Task: estimate the ML model of the study of adsorption in HSE06 (starting from r2SCAN's structures) result for the (001) face of Ce₂GaNi₂ [P4/mbm, no. 127].
Answer: adsorption energy of H2O by HSE06 -0.59 eV

Q: What does an ML model of the study of adsorption in HSE06+D4 (starting from r2SCAN's structures) give for the (110) surface of Ba2MnUO6 [Fm-3m]?
A: The adsorption energy of OH by HSE06+D4 is -0.31 eV.